1. Eu2Ti2V2Ni9Ge24 [Pmmm]: ML-DFT-r2SCAN logarithmic derivative of the magnetic moment with respect to volume 0.24
2. F₆K₂NiRb [I4/mmm]: ML-r²SCAN+U logarithmic derivative of the magnetic moment with respect to volume 0.18
3. AgAlV [Cmcm]: ML-DFT-r2SCAN logarithmic derivative of the magnetic moment with respect to volume 4.19
4. AlNd₂O₆V [P2₁/c]: ML-r²SCAN+U (remark: 4f moments left out) logarithmic derivative of the magnetic moment with respect to volume 0.15